# Estimates from a network trained on simulations for known or invented materials (not first-principles results)

compound, functional, remark, formation energy [eV/atom]
"C:H glass (40 at.% H, ρ = 2.207 g/cm³)", ML-r²SCAN+rVV10, a learned potential made the glass, 0.23
SiB0.655N0.164 glass (ρ = 2.802 g/cm³), ML-r²SCAN+rVV10, a learned potential made the glass, 0.15
amorphous Si85Al15 oxynitride with 10% N, ML-r²SCAN+rVV10, a learned potential made the glass, -2.75
"Sb-As-Te-S glass (29 at.% As, 21 at.% Te and 18 at.% S, balance Sb)", ML-r²SCAN+rVV10, a learned potential made the glass, 0.01
"HfTeZrON glass (20.8 at.% Hf, 8.9 at.% Te, 4.4 at.% Zr, 61.3 at.% O and 4.6 at.% N)", ML-r²SCAN+rVV10, a learned potential made the glass, -2.95
"Ge-P-Si glass (40 at.% P and 12 at.% Si, balance Ge)", ML-r²SCAN+rVV10, a learned potential made the glass, 0.05
amorphous Zr46Ta22Y17Mg15 oxide, ML-r²SCAN+rVV10, a learned potential made the glass, -3.48
"aluminum hafnium titanium oxide glass (Hf/(Al+Hf+Ti) = 0.36, Ti/(Al+Hf+Ti) = 0.13)", ML-r²SCAN+rVV10, a learned potential made the glass, -3.43
"B-Ga-Cr glass (31 at.% Ga and 5 at.% Cr, balance B)", ML-r2SCAN, a learned potential made the glass, 0.16
"zirconium hafnium aluminum niobium oxide glass (Hf/(Zr+Hf+Al+Nb) = 0.15, Al/(Zr+Hf+Al+Nb) = 0.12, Nb/(Zr+Hf+Al+Nb) = 0.06)", ML-r²SCAN+rVV10, a learned potential made the glass, -3.57
"aluminum magnesium silicon oxide glass (Mg/(Al+Mg+Si) = 0.28, Si/(Al+Mg+Si) = 0.1)", ML-r²SCAN+rVV10, a learned potential made the glass, -3.13
tin germanium tungsten oxide glass (Sn0.77Ge0.16W0.07O2.07), ML-r²SCAN+rVV10, a learned potential made the glass, -1.75
"indium germanium tin tungsten oxide glass (Ge/(In+Ge+Sn+W) = 0.3, Sn/(In+Ge+Sn+W) = 0.28, W/(In+Ge+Sn+W) = 0.04)", ML-r²SCAN+rVV10, a learned potential made the glass, -1.78
"glassy Co-B-Mo-Sc (20 at.% B, 17 at.% Mo and 3 at.% Sc, balance Co)", ML-r2SCAN, a learned potential made the glass, 0.04
"Se-Bi-Si glass (13 at.% Bi and 11 at.% Si, balance Se)", ML-r²SCAN+rVV10, a learned potential made the glass, -0.18
"SiScMgON glass (21.1 at.% Si, 9.6 at.% Sc, 7.7 at.% Mg, 56.8 at.% O and 4.9 at.% N)", ML-r²SCAN+rVV10, a learned potential made the glass, -3.00
"silicon phosphorus calcium lanthanum oxide glass (P/(Si+P+Ca+La) = 0.25, Ca/(Si+P+Ca+La) = 0.09, La/(Si+P+Ca+La) = 0.08)", ML-r²SCAN+rVV10, a learned potential made the glass, -2.92
titanium niobium oxide glass (Nb/(Ti+Nb) = 0.25), ML-r²SCAN+rVV10, a learned potential made the glass, -3.17
"Ge-Te-Ag glass (39 at.% Te and 12 at.% Ag, balance Ge)", ML-r²SCAN+rVV10, a learned potential made the glass, 0.10
amorphous P36Zn35Ti29 oxide, ML-r²SCAN+rVV10, a learned potential made the glass, -2.55
phosphorus tellurium oxide glass (P0.77Te0.23O2.385), ML-r²SCAN+rVV10, a learned potential made the glass, -1.92
amorphous Ge27Ga28Sb8Te37, ML-r²SCAN+rVV10, a learned potential made the glass, -0.08
"silicon tungsten germanium titanium oxide glass (W/(Si+W+Ge+Ti) = 0.22, Ge/(Si+W+Ge+Ti) = 0.15, Ti/(Si+W+Ge+Ti) = 0.14)", ML-r²SCAN+rVV10, a learned potential made the glass, -2.59
"hafnium yttrium aluminum oxide glass (Y/(Hf+Y+Al) = 0.34, Al/(Hf+Y+Al) = 0.21)", ML-r²SCAN+rVV10, a learned potential made the glass, -3.70